ML estimates for materials that may not exist (not first-principles results).

| Crystal | Symmetry | Case | Method | Remark | Result |
|---|---|---|---|---|---|
| As6Pd9Se16S8 | P-3m1 | at 300 K | ML-r2SCAN+rVV10 | - | lattice thermal conductivity without isotope scattering 1.6 W/m·K |
| Cs3K3AsPO8 | P2_1 | C_O defect | ML-HSE | further charges may be stable | (0/+) defect level above the top of the valence band 2.7 eV |
| Al2SnAs2 | I4_1md | - | ML-r2SCAN+rVV10 | - | estimated band gap 0.1 eV |
| YB12(110) on a RbSmO2(10-14) substrate | - | - | ML-r2SCAN+rVV10 with HSE06 band edges | this method failed a lab check; 4f levels left out | barrier height Φ_Bn 1.2 eV |
| NiSb(10-10) on cubic LaAlO3(110) | - | - | ML-r2SCAN+rVV10 | this method failed a lab check | separation work 0.6 J/m2 |
| MnScInTe3 | P2_1/m | - | ML-r2SCAN+rVV10 | - | m_e* 1.1 m₀ |
| C10K10O2S2 | P2_1 | - | ML-r2SCAN+rVV10 | - | m_h* 7 m₀ |
| ThHfO4 | P2_1/m | Hf_Th defect | ML-r2SCAN with HSE06 band edges | further charges may be stable | (-/0) defect level above the top of the valence band 5.5 eV |
| Ca3Rb2Sn2Br2 | P6_3/mmc | - | ML-GGA-PBEsol | - | K_0 22 GPa |
| WN(0001) on cubic CdSe(111)A | - | - | ML-r2SCAN+rVV10 | this method failed a lab check | separation work 2.3 J/m2 |
| InHf2S4 | Cmcm | - | ML-r²SCAN | - | estimated band gap 0.0 eV |
| Pb(100) on a CaZn2As2(0001) substrate | - | - | ML-r2SCAN+rVV10 with HSE06 band edges | this method failed a lab check | barrier height Φ_Bn 1.0 eV |
| CaSb2ZrO6 | P21/c | - | ML-HSE | - | total (electronic + ionic) dielectric constant 22 |
| Ag2Pb3Sb7Cu3S16 | P2_1/m | - | ML-r²SCAN | - | estimated band gap 1.1 eV |
| YSi3N5 | P2_12_12_1 | Mg_Y defect | ML-DD-RSH-CAM | further charges may be stable | (-/0) defect level above the top of the valence band 1.5 eV |
| Sr2Ni9O3 | C222 | neutral Ni vacancy, Ni-rich | ML-r²SCAN | - | formation enthalpy 0.3 eV |
| Ba4Al3GePt4 | P-4 | - | ML-r2SCAN+rVV10 | - | K_0 53 GPa |
| In2GeBr2 | P-3m1 | - | ML-HSE | - | estimated band gap 0.9 eV |
| Y2Pt2Zn15 | R-3m | - | ML-r²SCAN | - | intraband plasma frequency 4.0 eV |
| a-Si34Sb26S40 (at.%) | - | - | ML-r²SCAN | a learned potential made the glass | static k value 11 |
| Bi5Pd3 | C2/m | - | ML-r²SCAN | - | intraband plasma frequency 4.3 eV |
| In0.1875Al0.0625Ga0.75As/In0.5Al0.5P on AlAs0.8125Sb0.1875(001) | - | - | ML-HSE06+SOC | this method failed a lab check | conduction-band offset (In0.5Al0.5P minus In0.1875Al0.0625Ga0.75As) 0.4 eV |
| TiWSi4 | Immm | - | ML-r²SCAN | - | formation energy per atom -0.4 eV atom⁻¹ |
| Ti3P2Br | P-3m1 | - | ML-GGA-PBEsol | - | K_0 86 GPa |